All values below are estimates from a machine-learned model of what the named method would give, not calculations or measurements. Some random noise has been added.

For a single Pt interstitial at the interface of Si(111) with an overlayer of IrGe (remark: an idealized interface), the solute segregation energy (energy with the dopant at its preferred interface site less that with it in the semiconductor) at the ML-estimated DFT (r2SCAN) level of theory is -1.52 eV.
The predicted best-site segregation energy (interface minus semiconductor interior) for Bi on a host lattice site at the plane of contact between IrSi and SiGe(100) (remark: an idealized interface), using ML-estimated DFT (r2SCAN), is -0.8 eV.
ML-estimated DFT (r2SCAN) | an interstitial F atom sitting between the V3Pd film and the Si(111) surface (remark: an idealized interface) | energy of segregation (dopant at the optimal interface site minus dopant in the semiconductor) | -1.9 eV
The ML-estimated DFT (r2SCAN) value of the energy of segregation (dopant at the optimal interface site minus dopant in the semiconductor) for one Mn atom in an interstitial position at the Si(111) face beneath a layer of Ca (fcc) (remark: an idealized interface) is -1.4 eV.
The value we adopt for the ML-estimated DFT (r2SCAN) segregation energy (best interface site versus semiconductor bulk, negative values favour pile-up) of one Zr atom in an interstitial position at the interface that Ge(111) forms with Mo3Si (remark: an idealized interface) is -3.12 eV.
Turning to the Cl_i defect in the interfacial region of Sn/Si(110) (remark: an idealized interface), the ML-estimated DFT (r2SCAN) segregation energy (dopant energy at the best interface site minus that inside the semiconductor) amounts to -2.6 eV.
Note that the ML-estimated DFT (r2SCAN) solute segregation energy (energy with the dopant at its preferred interface site less that with it in the semiconductor) for an interstitial Ni atom at the boundary between Si(100) and a film of Ta0.7Ga0.3O2.2 (remark: an idealized interface; a learned potential made the glass) is -0.5 eV.
Within ML-estimated DFT (r2SCAN), the segregation energy per dopant atom for the Zn_i defect at the interface of SiGe(100) with an overlayer of Hf2Si (remark: an idealized interface) comes to about -2.2 eV.
Here the interface segregation energy (lowest-energy interface site minus semiconductor bulk site) for Mg occupying one Si site at the plane of contact between SnO2 and Si(100) (remark: an idealized interface; a learned potential made the glass) is given by ML-estimated DFT (r2SCAN) as -3.8 eV.
For an interface between Ga0.7La0.3O1.5 and Si(100) containing an interstitial Zr atom (remark: an idealized interface; a learned potential made the glass), we find the ML-estimated DFT (r2SCAN) segregation energy (minimum dopant energy over interface sites minus its energy within the semiconductor) to be -3.5 eV.
The bulk-to-interface transfer energy (dopant energy at the best interface site minus that in the semiconductor) obtained with ML-estimated DFT (r2SCAN) for an interstitial Zr atom placed at the CoSi-on-SiGe(100) interface (remark: an idealized interface) is -2.82 eV.
When Sb substituting for Ge at an interface site in the CoSi2 (fluorite type)/Ge(100) stack (remark: an idealized interface) is treated with ML-estimated DFT (r2SCAN), the interfacial dopant segregation energy is about -1.0 eV.
Using ML-estimated DFT (r2SCAN), we find that the interface segregation energy (lowest-energy interface site minus semiconductor bulk site) for a single Au interstitial at the interface between YH2 and Si(100) (remark: an idealized interface) is -2.0 eV.
The short answer is that the ML-estimated DFT (r2SCAN) dopant segregation energy (best interface site relative to the semiconductor interior, negative if the interface is preferred) for one Nb atom in an interstitial position at an interface site in the LaH2/Si(111) stack (remark: an idealized interface) is -0.44 eV.
We report the ML-estimated DFT (r2SCAN) interface segregation energy (referenced to the dopant inside the semiconductor, negative if the best interface site attracts it) for C at an interstitial site placed at the Sr-on-Si(110) interface (remark: an idealized interface) as -2.9 eV.
The ML-estimated DFT (r2SCAN) value of the solute segregation energy (energy with the dopant at its preferred interface site less that with it in the semiconductor) for the Te_Si substitutional defect at the Hf5Ga3 (relaxed from COD 1523286)/SiGe(110) interface (remark: an idealized interface) is about -2.60 eV.
For an extra Cu atom between lattice sites sitting between the ZrVSi (relaxed from COD 9008332) film and the Si(100) surface (remark: an idealized interface), the ML-estimated DFT (r2SCAN) segregation energy (minimum dopant energy over interface sites minus its energy within the semiconductor) is about -1.08 eV.
With the ML-estimated DFT (r2SCAN) functional, the segregation energy per atom (most stable interface position minus a position inside the semiconductor) for one Na atom in an interstitial position sitting between the TaIr3 film and the Si(110) surface (remark: an idealized interface) works out to -1.5 eV.
